Estimates for ideal, clean interfaces

[ML-predicted r2SCAN+rVV10] P42/mnm RuO2(100) on R-3m Sr3V2O8(01-12) (remark: this method failed a lab check: work of separation): W_sep = 1.28 J/m²
[ML-predicted r2SCAN+rVV10] ScPd3 (100)/rhombohedral CuAlO2 (01-12) stack (remark: this method failed a lab check: work of separation): W_sep = 1.69 J/m²